# Values estimated by a neural network for real and hypothetical materials (not simulated directly)

Sc3CoC4/diamond(111) | ML-r2SCAN meta-GGA | interface energy 2.6 J/m²
film of P6_3/mmc Mo2GaC(0001) on F-43m HoNiSb(110), fit 2 | ML-r²SCAN+rVV10 with HSE06 band edges (remark: this method failed a lab check; 4f levels left out) | electron barrier 0.1 eV